Learned estimates of DFT results (not simulated directly):

## RhSbSe [P213]
ML-r²SCAN+rVV10 results
mass density: 8.47 g/cm^3

## Rb2Li8Ca7Y54F8 [P4mm]
ML-r²SCAN+rVV10 results
mass density: 3.97 g/cm^3

## LaSiSnGeF8 [Pnma]
ML-DFT-r2SCAN results
mass density: 4.36 g/cm^3

## KSbTe2 [C2/c]
ML-vdW-DF3-opt2 results
mass density: 4.61 g/cm^3

## Mg2(OH)3F [Pnma]
ML-DFT-r2SCAN results
mass density: 2.47 g/cm^3

## Sb7Rh14F54 [R3m]
ML-r²SCAN+U results
mass density: 5.11 g/cm^3

## SrIn2AsPd7Pt3 [F-43m]
ML-DFT-r2SCAN results
mass density: 12.0 g/cm^3

## Rb6TlZnNb3Te12 [P-1]
ML-r²SCAN+rVV10 results
mass density: 4.66 g/cm^3

## Ce2CuAl [Pbcn]
ML-DFT-r2SCAN results
mass density: 6.51 g/cm^3

## RhBS3 [R-3c]
ML-r²SCAN+rVV10 results
mass density: 4.42 g/cm^3

## Cu2Mn5Ge3 [P3m1]
ML-DFT-r2SCAN results
mass density: 7.05 g/cm^3

## YMn3GeB2 [Pm]
ML-DFT-r2SCAN results
mass density: 6.22 g/cm^3

## Ba6Mg2MnThMo2O18 [Immm]
ML-r²SCAN+U results
mass density: 6.59 g/cm^3

## CoTi3O6 [P-31c]
ML-DFT-r2SCAN results
mass density: 4.73 g/cm^3

## GeMgS3 [Pc]
ML-DFT-HSE06 results
mass density: 2.63 g/cm^3

## La3Pd7Ge4 [C2/m]
ML-DFT-r2SCAN results
mass density: 8.97 g/cm^3

## KNdCuO3 [C2/m]
ML-DFT-r2SCAN results
mass density: 5.48 g/cm^3

## Hf3MgV4Tc2Rh4 [R3m]
ML-DFT-r2SCAN results
mass density: 10.6 g/cm^3

## CdNiF6 [C2/m]
ML-DFT-r2SCAN results
mass density: 4.71 g/cm^3

## C2H10O3S [P21/c]
ML-r²SCAN+rVV10 results
mass density: 1.44 g/cm^3

## Fe3Cr2Nb(AsO4)6 [P1]
ML-r²SCAN+U results
mass density: 4.29 g/cm^3

## ScPdRhSb2 [I-4m2]
ML-DFT-r2SCAN results
mass density: 8.07 g/cm^3

## HfTi5Ge6Sb5Te [P4mm]
ML-DFT-r2SCAN results
mass density: 7.64 g/cm^3

## Sr2Ca2Co3FeO12 [Pm]
ML-r²SCAN+U results
mass density: 5.21 g/cm^3